Surrogate-model predictions

Q: What does ML-predicted HSE06 hybrid DFT give for a Ge_{Si}-Li_{C} pair in 4H-SiC (space group P63mc)?
A: The binding energy Eb for Ge_{Si}[0] + Li_{C}[−1] → (Ge_{Si}-Li_{C})[−1] (> 0 is attractive) is 0.42 eV.

Task: estimate the ML-HSE06 hybrid DFT result for a Ba_{Hf}-Sr_{Hf} pair in m-HfO2.
Answer: binding energy Eb for neutral pair from neutral constituents (> 0 is attractive) 1.71 eV

Task: estimate the surrogate HSE06 hybrid DFT result for a Na_{Si}-Na_{i} pair in quartz (SiO2) (space group P3221).
Answer: binding energy Eb for Na_{Si}[+1] + Na_{i}[+1] → (Na_{Si}-Na_{i})[+2] (> 0 is attractive) 0.29 eV

Q: What does estimated HSE06 hybrid DFT give for a Ti_{Ga}-Y_{Ga} pair in GaN (remark: shallow levels aren't counted)?
A: The trap level Et − Ev (+1/0) is 2.89 eV.